Estimates, from a fitted model

Columns: ML-estimated mean atomic volume [Å³]; ML-estimated thermal conductivity k [W/mK]; ML-estimated bulk modulus [GPa]
Rb0.8K1.2ZnScF7: 15.2, 1.40, 46.7
C4MoSr3: 19.8, 3.04, 59
MgO4Te: 11.0, 18.1, 154
BC4Co4Cu2K: 11.7, 6.3, 125
AgScTe2: 27, 1.00, 46.8
Cd2Hg2Se5Zn: 27, 0.87, 53
IOPb2: 27, 2.19, 34.6
BrC6N13Sr5Zn3: 15.3, 1.89, 65
Ag3Ba6FeH6N8: 16.9, 1.36, 50
Hg4Co: 21, 14.8, 54
Na2NiH20Cr2O18: 9.3, 1.40, 28.8
La3DyO6: 17.2, 3.23, 126
LiBePO4: 9.8, 7.1, 86
Be2Bi2GaIn5O14: 12.3, 2.10, 141
K3SiF7: 15.0, 1.20, 32.3
AlF11Si2: 13.1, 2.61, 21.9
Se3V2: 18.6, 2.67, 78
Zn2.99Mn0.01As2: 20, 2.71, 65
AlO4: 10.7, 9.8, 59
Ce2O4SeTe: 17.6, 2.08, 87
CeNi3O7: 10.8, 3.82, 165
Sc3SnP: 20, 10.5, 87
Na3Ho3Mo2SeS9: 22, 1.48, 50
AlSi4Te3: 27, 5.4, 30.4
Ge2La: 23, 13.7, 71
Al8Au4Dy: 17.4, 19.1, 118
H6C5Br0.06N3Cl0.94O2 (P-1): 10.6, 2.52, 11.7
BiKO8Sb4: 17.9, 1.22, 33.7
CeO6Se2: 15.5, 1.76, 37.9
Al3Ba2H3O14Si3: 11.0, 2.53, 88
Ge2Si2Tm: 19.1, 23.2, 87
Cl20Cs3IrZr7: 27, 1.06, 22.5